crystal; symmetry; method; predicted energy gap [eV]
Cs3HfGa2OF11; Cc; ML-DFT-HSE06; 6.8
As32Hf9La20; R32; ML-DFT-HSE06; 0.0